According to ML-HSE06 + spin-orbit coupling, the junction between In<sub>0.0625</sub>Al<sub>0.9375</sub>As<sub>0.9375</sub>Sb<sub>0.0625</sub> and ZnTe, strained to GaAs (001) (remark: this method failed a lab check) has a conduction band discontinuity ΔE<sub>c</sub> (positive if higher in ZnTe) of 0.42 eV.
According to ML-HSE06 + spin-orbit coupling, the junction between InAsSb (Sb fraction 0.0625) and In<sub>0.0625</sub>Al<sub>0.875</sub>Ga<sub>0.0625</sub>Sb, strained to In<sub>0.75</sub>Al<sub>0.25</sub>As (001) (remark: this method failed a lab check) has a conduction band discontinuity ΔE<sub>c</sub> (positive if higher in In<sub>0.0625</sub>Al<sub>0.875</sub>Ga<sub>0.0625</sub>Sb) of 1.20 eV.